Task: estimate the ML-r2SCAN meta-GGA result for the (111) surface of Ti5Ba3 (Cmcm).
Answer: surface formation energy 0.45 J m⁻²

Task: estimate the ML-r2SCAN meta-GGA result for the (110) potassium yttrium pentafluoride surface (C2/c).
Answer: surface formation energy 0.36 J m⁻²